Estimates, from a fitted model

For each compound: ML-estimated lattice thermal conductivity [W/(m K)]; ML-estimated volume per atom [Å³]; ML-estimated thermal conductivity [W/(m K)]
NaNiPt, 4.88, 15.8, 34
K₂SnP₂, 1.52, 31, 1.7
ZnSiPd₅, 2.92, 14.5, 45
ScAgS₂, 1.40, 19.9, 1.4
TiAlRu₂, 15.2, 14.0, 35
Ba₅Ga₂Sb₆, 0.78, 36, 0.9
AlSi, 8.3, 18.4, 23
Ba₀.₉₂Fe₄Sb₄.₈₁₆O₇.₂₂₄, 2.63, 17.5, 3.2